Learned estimates of DFT results for possibly hypothetical materials (not simulated directly).

Formula  Symmetry  Method  ρλ product along the best axis [×10⁻¹⁶ Ω m²]
Zr₅InCuPb₂  C2  ML-r2SCAN  14
Mn3Mg2S2  R-3m  ML-r2SCAN  22
La2Rh3AlSi4  P-4m2  ML-r2SCAN  11
Nb₃GeC  Cmcm  ML-r2SCAN  13
Zr2TaAl4  Cmcm  ML-r2SCAN  15
La₃Rh₇Pt₂  R3̄m  ML-r2SCAN  15
Sc3Co  Pnma  ML-r2SCAN  26
BaSrSiSb₆  Cm  ML-r2SCAN+rVV10  104
Sr₈Cu₂BiAu₇  F222  ML-r2SCAN+rVV10  32
Ti₄Nb₃VSiSb₃  P1  ML-r2SCAN  27
ErPt₂InGe  P4/nmm  ML-r2SCAN  11
Y₂Co₂Ga  Immm  ML-r2SCAN  14
Zr₄FeGa  P4/mcc  ML-r2SCAN  17
BaMn4Al3In3  Pmmm  ML-r2SCAN  23
Zr₁₁Ti₃CoHg₃  Pnma  ML-r2SCAN  18
Ga₄SbTeSe₂  P2₁2₁2  ML-r2SCAN  29